Approximate values from a learned model for real and hypothetical materials (not simulated directly)

## monoclinic As1 Mg2 P3 Si2 in C2, No. 5, Nb_Si defect
ML-DD-RSH-CAM results
remark: further charges may be stable
acceptor ionization energy (−/0): 1.85 eV

## orthorhombic scandium molybdate in Pbcn, No. 60, F_O defect
ML-HSE06 results
remark: further charges may be stable
acceptor ionization energy (−/0): 5.16 eV

## MgTe2 in Pa-3, Mn on Te's site
ML-r2SCAN+rVV10 with HSE06 band edges results
remark: further charges may be stable
acceptor ionization energy (−/0): 0.90 eV

## InGa2N3 in Imm2, N on Ga's site
ML-DD-RSH-CAM results
remark: further charges may be stable
acceptor ionization energy (−/0): 2.14 eV

## orthorhombic N4 P2 Sn1 in Cmm2, No. 35, Li_Sn defect
ML-HSE06 results
remark: further charges may be stable
acceptor ionization energy (−/0): 0.48 eV

## Sr5Mn10Se4S6 in Pbcn, interstitial S
ML-HSE06 results
remark: further charges may be stable
acceptor ionization energy (−/0): 1.17 eV

## orthorhombic cesium chlorochromate in Pnma, No. 62, V_Cl defect
ML-r2SCAN with HSE06 band edges results
remark: further charges may be stable
acceptor ionization energy (−/0): 4.31 eV

## HgCdBe2Te4 in I-4, Li on Cd's site
ML-r2SCAN with HSE06 band edges results
remark: further charges may be stable
acceptor ionization energy (−/0): 0.05 eV